Machine-learning estimates, not calculations

1. ZrSiO4 in I41/amd, V_Zr defect as a nearest neighbour of a single Ca atom replacing Zr: ML-HSE06 Fermi-level-dependent binding energy at mid-gap -1.9 eV
2. θ-Al2O3, vacancy on the Al sublattice and one Ag atom in place of a host Al atom side by side: ML-estimated HSE06 binding energy in the neutral charge state 1.06 eV
3. zinc-blende InP, Be at an In site next to Y replacing an In atom: ML-predicted HSE06 complex binding energy for total charge -1 0.1 eV
4. cuprite Cu2O, Ca on Cu's site next to La on Cu's site: ML-predicted HSE06 binding energy (positive if they attract) (Ca_Cu(+1) + La_Cu(+2) → Ca_Cu–La_Cu(+3)) -0.61 eV
5. 4H-SiC, extra C atom between lattice sites next to the Pd-on-C substitution: surrogate HSE06 binding energy evaluated at the valence band's top 0.47 eV
6. HfO2 in Pca21, N_O-V_O pair: surrogate HSE06 binding energy (attraction positive) for N_O(-1) + v_O(+1) → N_O–v_O(0) 0.42 eV
7. hexagonal La2O3, Ge_La-W_La complex: ML-HSE06 neutral-state association energy 2.18 eV
8. cubic GaP, complex of Zn on the Ga site and an extra, interstitial Fe atom: ML-HSE06 fixed-charge binding energy (q = +1) 0.61 eV
9. bixbyite In2O3 in Ia-3, Li_In-N_O complex: ML-predicted HSE06 binding energy (positive if they attract) (Li_In(-2) + N_O(+3) → Li_In–N_O(+1)) 3.75 eV
10. Hf0.5Zr0.5O2 in hafnia's polar orthorhombic form, with Hf and Zr in alternate (001) planes, C_i interstitial beside Si at a Hf site: ML-predicted HSE06 neutral complex dissociation energy 1.88 eV
11. germanium, P_Ge-K_i pair: ML-estimated HSE06 energy gain upon P_Ge(+1) + K_i(+1) + 2 e⁻ → P_Ge–K_i(0) 0.13 eV
12. wurtzite ZnO in P63mc, single Br atom replacing O immediately neighbouring Fe occupying one Zn site: ML-predicted HSE06 pair binding energy at total charge +1 0.15 eV
13. beta-Si3N4 in P63/m, Ti on Si's site next to Ti on Si's site: ML-HSE06 energy lowering upon pairing, Ti_Si(0) + Ti_Si(0) → Ti_Si–Ti_Si(0) 0.09 eV
14. zinc-blende CdTe, complex of substitutional Be on the Cd sublattice and Cd in place of one Te atom: ML-estimated HSE06 binding energy (attraction positive) for Be_Cd(0) + Cd_Te(+2) → Be_Cd–Cd_Te(+2) 0.3 eV
15. β-Ga2O3, germanium on the gallium site next to a Nb_Ga substitution: estimated HSE06 energy lowering upon pairing, Ge_Ga(+1) + Nb_Ga(0) → Ge_Ga–Nb_Ga(+1) 0.03 eV
16. fluorite CeO2, F on O's site next to Te on O's site: estimated HSE06 binding energy associated with F_O(+1) + Te_O(+6) → F_O–Te_O(+7) -0.38 eV
17. rhombohedral LaAlO3, C on Al's site next to Ca on La's site: surrogate HSE06 fixed-charge binding energy (q = 0) 0.32 eV
18. CuAu-I ordered InGaAs2, B occupying one In site and the N-on-As substitution on neighbouring sites, an ordered alloy: ML-estimated HSE06 neutral binding energy -0.52 eV
19. wurtzite AlN, N_i interstitial beside a Be_Al substitution: ML-HSE06 binding energy at E_F = mid-gap 1.02 eV
20. hexagonal BN, substitutional tungsten on the boron sublattice next to a hydrogen interstitial: ML-predicted HSE06 binding energy for W_B(+1) + H_i(-1) → W_B–H_i(0) 2.91 eV
21. InGaZnO4 in P2/m, complex of La substituting for Zn and a missing Ga atom, an ordered alloy: surrogate HSE06 complex binding energy with E_F at mid-gap 1.1 eV
22. C-type Y2O3, nearest-neighbour pair of Mo on the Y sublattice and one Ca atom in place of a host Y atom: estimated HSE06 association energy for Ca_Y(-1) + Mo_Y(+2) → Ca_Y–Mo_Y(+1) 0.69 eV
23. Si-I, complex of a phosphorus atom occupying a silicon site and a Co_i interstitial: ML-estimated HSE06 binding energy (positive if they attract) (between neutral defects) 0.24 eV
24. wurtzite GaN in P63mc, 1NN complex of substitutional C on the N site with Ca on the Ga sublattice: ML-predicted HSE06 pair binding energy for a Fermi level at the valence band's top 3.26 eV